Estimates from a network trained on simulations (not simulated directly):

Calculations on In on Cd's site in CdSnAsP [I212121] with ML-HSE06 hybrid DFT (remark: further charges may be stable) yield a (1+/0) CTL above the VBM of 0.71 eV. Calculations on Pm3̄m ThTe(100) deposited on F4̄3m BAs(110) with ML-r²SCAN+rVV10 with HSE06 band edges (remark: this method failed a lab check) yield a Schottky barrier to the conduction band of 1.34 eV. With ML-r2SCAN meta-GGA, we obtain for the (101̄4) face of ferric borate (FeBO₃) [R3̄c] (from the bulk band edges) an ionisation energy of 7.78 eV. Calculations on vanadium at the calcium position in orthorhombic dicalcium germanide with ML-HSE06 hybrid DFT (remark: further charges may be stable) yield a (1+/0) CTL above the VBM of 0.08 eV.